Surrogate-model predictions

crystal	method	remark	work of interfacial separation [J m⁻²]
film of FeSi(100) on hexagonal MoTe2(0001)	ML-estimated r²SCAN+rVV10	-	1.09
P4/mmm PdHg(101) on Fm-3m CaSe(100)	ML-estimated r²SCAN+rVV10	this method failed a lab check: work of separation	0.76
film of WC(10-10) on Ti2AlN(0001)	ML-estimated r²SCAN+rVV10	-	6.49
film of HfMo2(110) on PtCoO2(0001)	ML-estimated r²SCAN+rVV10	-	6.83